Machine-learning estimates, not calculations

formula; functional; remark; result
Pm-3m CsHgF3(100) on P42/mnm MgH2(100); surrogate r2SCAN+rVV10; -; ideal work of separation (W_sep) 2 J m⁻²
hcp Os(0001)/rhombohedral LaCuO₃(112̄0) interface; surrogate r2SCAN+rVV10; -; ideal work of separation (W_sep) 2.9 J m⁻²
Zr(0001) on Si3N4(0001) (α-silicon nitride structure); surrogate r2SCAN+rVV10; this method failed its lab check; separation work 3.3 J m⁻²
hexagonal C(0001)/hexagonal ZnO(0001)B interface; surrogate r2SCAN+rVV10; this method failed a lab check: work of separation; ideal work of separation (W_sep) 0.5 J m⁻²
TaN(101̄0) [P6̄m2]/C15 HfMo₂(110) interface; surrogate r2SCAN+rVV10; -; ideal work of separation (W_sep) 4.1 J m⁻²
hexagonal NaO(101̄0)/tetragonal MgF₂(100) interface; surrogate r2SCAN+rVV10; -; ideal work of separation (W_sep) 0.9 J m⁻²
α-Pt₂Si(101)/rock-salt HoN(100) interface; surrogate r2SCAN+rVV10; this method failed a lab check: work of separation; ideal work of separation (W_sep) 1.8 J m⁻²
fcc Rh(111)/rhombohedral NaHoS₂(0001) interface; surrogate r2SCAN+rVV10; this method failed a lab check: work of separation; ideal work of separation (W_sep) 0.5 J m⁻²
cubic Cs₂PtCl₆(110)/pyrochlore Gd₂Sn₂O₇(110) interface; surrogate r2SCAN+rVV10; -; ideal work of separation (W_sep) 0.5 J m⁻²
hexagonal LiPd(0001)/tetragonal Zr₂Si(211) interface; surrogate r2SCAN+rVV10; -; ideal work of separation (W_sep) 3.5 J m⁻²
CsCl-type SmRh(111)/cubic TaIr₃(111) interface; surrogate r2SCAN+rVV10; -; ideal work of separation (W_sep) 4 J m⁻²
hexagonal MnSb(101̄0)/ferroelectric orthorhombic HfO₂(110) interface; surrogate r2SCAN+rVV10; this method failed a lab check: work of separation; ideal work of separation (W_sep) 0.8 J m⁻²
monoclinic Lu₂SiO₅(101̄)/orthorhombic SrGa₂Te₄(110) interface; surrogate r2SCAN+rVV10; -; ideal work of separation (W_sep) 0.8 J m⁻²
P-6m2 WN(0001) on Cmcm YGe3(010); surrogate r2SCAN+rVV10; -; ideal work of separation (W_sep) 4.6 J m⁻²
monoclinic TaSb₂(101̄)/tetragonal Mo₅Ge₃(100) interface; surrogate r2SCAN+rVV10; -; ideal work of separation (W_sep) 2 J m⁻²
Cu(001) on a Sr-terminated orthorhombic perovskite-type SrSnO₃(010) substrate; surrogate r2SCAN+rVV10; this method failed a lab check: a work of adhesion's change between two substrates; separation work 1.1 J m⁻²
monoclinic Pd₇Se₂(001)/tetragonal TiH₂(101) interface; surrogate r2SCAN+rVV10; -; ideal work of separation (W_sep) 2.2 J m⁻²
orthorhombic NiGe(001)/tetragonal NaMgAs(101) interface; surrogate r2SCAN+rVV10; this method failed a lab check: work of separation; ideal work of separation (W_sep) 1 J m⁻²
γ-AgI(111)B/orthorhombic SrSi₆N₈(010) interface; surrogate r2SCAN+rVV10; -; ideal work of separation (W_sep) 0.4 J m⁻²
Pm-3n Nb3Ge(111) on P63/mmc MoTe2(0001); surrogate r2SCAN+rVV10; this method failed a lab check: work of separation; ideal work of separation (W_sep) 1.3 J m⁻²
hexagonal WN(0001)/hexagonal WC(101̄1) interface; surrogate r2SCAN+rVV10; -; ideal work of separation (W_sep) 6.1 J m⁻²
C15 YPt₂(110)/tetragonal InGaSb₂(112) [zincblende (110)] interface; surrogate r2SCAN+rVV10; this method failed a lab check: work of separation; ideal work of separation (W_sep) 2.1 J m⁻²
monoclinic Pt₅Se₄(001)/hexagonal Ta₂AlC(0001) interface; surrogate r2SCAN+rVV10; -; ideal work of separation (W_sep) 3.1 J m⁻²
orthorhombic NiSi(111)/bcc Nb(110) interface; surrogate r2SCAN+rVV10; -; ideal work of separation (W_sep) 4.1 J m⁻²